Task: estimate the ML-r2SCAN with hybrid band edges result for amorphous Lu0.9Ti0.1O0.94N0.4 on GaN (remark: a learned potential made the glass; this method failed a lab check).
Answer: electron barrier 0.96 eV

Q: What does ML-r²SCAN give for AlIn2Pt5 in P2/c?
A: The bulk modulus is 185 GPa.

Task: estimate the ML-HSE result for a sodium self-interstitial (Na_i) in Na8P4Pb2S17 in P-1 (remark: further charges may be stable).
Answer: transition level above valence band (+1/0) 2.77 eV

Task: estimate the ML-r²SCAN result for the Ba3Au/a-HfSiO4 interface (remark: a learned potential made the glass; this method failed a lab check).
Answer: effective work function 3.63 eV

Task: estimate the ML-r2SCAN+rVV10 result for FeNi(101) [P4/mmm] deposited on CeO2(111) [Fm-3m] (remark: this method failed a lab check).
Answer: work of separation 2.05 J/m²

Q: What does ML-RPBE give for a (101)-oriented Cs2SiSb2 surface in Ibam?
A: The adsorption energy of N by RPBE is 0.67 eV.

Task: estimate the ML-r2SCAN+rVV10 result for GeTe(11-20) [R3m] deposited on La2O2S(0001) [P-3m1] (remark: this method failed a lab check).
Answer: work of separation 0.54 J/m²

Q: What does ML-r2SCAN+rVV10 give for Sn5SeS4 in C2/m?
A: The formation energy is -0.44 eV per atom.

Q: What does an ML model of a dielectric-dependent hybrid with spin–orbit coupling give for the LaScO3/PbSnO3 heterojunction (substrate: KNbO3(001)) (remark: this method failed a lab check)?
A: The electron barrier from the first layer into the second is -2.59 eV.

Q: What does ML-r2SCAN+rVV10 give for Zn22.4Sn14.7Zr3.7O59.2 glass (remark: a learned potential made the glass)?
A: The Young's modulus is 114 GPa.

Task: estimate the ML-r²SCAN result for a (113)-oriented Ir7Ta surface in P4/mmm.
Answer: work function 5.23 eV

Task: estimate the ML model of a learned potential result for GaGeSiS glass (atomic ratio Ga:Ge:Si:S = 7:30:8:55).
Answer: density 3.07 g/cm³

Q: What does ML-r2SCAN with hybrid band edges give for a-Ho0.9Si0.1O1.55 in contact with Si (remark: a learned potential made the glass; this method failed a lab check; 4f levels left out)?
A: The electron barrier is 1.74 eV.

Task: estimate the ML-r2SCAN+rVV10 result for R-3m YOF(0001) on Ima2 Ca2Al2O5(110), fit 2 (remark: this method failed a lab check).
Answer: work of separation 0.88 J/m²

Q: What does ML-r2SCAN+rVV10 give for PtNiS2Br2 in R-3m?
A: The electron effective mass is 0.81 electron masses.

Q: What does ML-r2SCAN+rVV10 give for Al18.6La14.4Si5.8O61.2 glass (remark: a learned potential made the glass)?
A: The density is 4.43 g/cm³.

Q: What does ML-r²SCAN give for the amorphous SiO2/HfO2 interface modified by an oxide layer of 75 at.% Mo and 25 at.% Th on a cation basis (remark: a learned potential made the glass; this method failed a lab check; the HfO2 is largely crystalline)?
A: The threshold shift is -0.264 V.

Task: estimate the ML-HSE result for Pt12RhNi3 in P4/mmm.
Answer: predicted band gap 0.00 eV

Task: estimate the ML-HSE06 with spin–orbit coupling result for the In0.625Al0.3125Ga0.0625Sb/Al0.5In0.5Sb heterojunction (substrate: InAs(001)) (remark: this method failed a lab check).
Answer: electron barrier from the first layer into the second 0.17 eV

Task: estimate the ML-r²SCAN result for Ba3Zn6GeRh4 in P4/mmm.
Answer: phonon-limited resistivity at 300 K 44.9 μΩ cm

Task: estimate the ML-r²SCAN result for W in dilute solid solution in face-centered tetragonal indium metal.
Answer: heat of solution from its element 3.10 eV

Task: estimate the ML-HSE result for a neutral O vacancy in BaCu2O2 in I41/amd (O-rich).
Answer: formation energy 3.99 eV

Q: What does ML-HSE06 on a learned potential's paths give for I migration by the vacancy mechanism in Nd3Si2Se8I in C2/c (charge: -1, path: the easiest)?
A: The migration barrier is 1.45 eV.

Task: estimate the ML-HSE result for BiLuS3 in P2_1/m.
Answer: electronic permittivity 7.26